Task: estimate the ML-r2SCAN with HSE06's shift result for non-crystalline W–Sb–Te (7 at.% W, 8 at.% Sb and 85 at.% Te) (remark: a learned potential made the glass; this method failed a lab check).
Answer: predicted Tauc gap 0.56 eV

Task: estimate the ML-r2SCAN+rVV10 result for amorphous Si24Se34Te42 (remark: a learned potential made the glass).
Answer: dens. 4.21 g cm⁻³

Q: What does ML-r²SCAN give for the (001) surface of Ca2In8Ga (space group P4/mmm)?
A: The CH3 adsorption energy (r2SCAN) is 0.81 eV.

Q: What does ML-r²SCAN give for the (01-1) surface of V4W2Al3 (space group P-1)?
A: The surface energy γ is 2.49 J m-2.

Q: What does ML-r2SCAN+rVV10 give for RhTaMoO7 (space group P63mc)?
A: The hole effective mass is 4.3 mₑ.

Task: estimate the ML model of a dielectric-dependent hybrid + spin-orbit coupling result for the β-Al0.25In0.25Ga1.5O3/β-Ga0.5Al1.5O3 heterojunction, (010) orientation, at the in-plane lattice constant of β-AlGaO3 (remark: this method failed a lab check).
Answer: valence band lineup (first layer measured from the second layer) 0.21 eV

Task: estimate the ML-r2SCAN+rVV10 result for Ga6BrClF4 (space group P1).
Answer: rigidity modulus 7.1 GPa

Q: What does ML-r2SCAN+rVV10 with HSE06 band edges give for orthorhombic BaB2Se6(001)/cubic InP(110)?
A: The valence band lineup (film measured from the substrate) is -0.55 eV.

Q: What does ML-r2SCAN+rVV10 give for Rb4Gd4MgZn3Te12 (space group P-1) (evaluated at temperature T = 300 K)?
A: The kL (no isotope scattering) is 0.62 W/m·K.

Q: What does ML-HSE06 + spin-orbit coupling give for the Cd0.9375Zn0.0625S/Zn0.3125Cd0.1875Mg0.5S0.4375Se0.5625 heterojunction, (110) orientation, at the in-plane lattice constant of InP (remark: this method failed a lab check)?
A: The valence band lineup (first layer measured from the second layer) is -0.04 eV.

Q: What does ML-r2SCAN+rVV10 give for monolayer BiOBr on RuO2(110)?
A: The unrelaxed interfacial cleavage energy is 0.40 J m-2.

Q: What does ML-r²SCAN give for a neutral sulfur vacancy (V_S) in Ge3W4Se3S8 (space group P3) (sulfur-rich environment)?
A: The formation energy is 3.16 eV.

Q: What does ML-r2SCAN+rVV10 give for amorphous Ge54Si15Se31 (remark: a learned potential made the glass)?
A: The dens. is 4.55 g cm⁻³.

Q: What does ML-RPBE give for the SmVO4(100) surface (space group P21/c)?
A: The energy of hydrogen adsorption with the revised Perdew–Burke–Ernzerhof (RPBE) functional is 0.24 eV.

Task: estimate the ML-r2SCAN+rVV10 result for the W(110)–VSi-terminated V3Si(001) interface (remark: this method failed a lab check).
Answer: separation work 5.22 J m-2

Task: estimate the ML-r2SCAN+rVV10 result for non-crystalline TaZrHfYOx (Ta:Zr:Hf:Y = 41:22:19:18) (remark: a learned potential made the glass).
Answer: dens. 7.35 g cm⁻³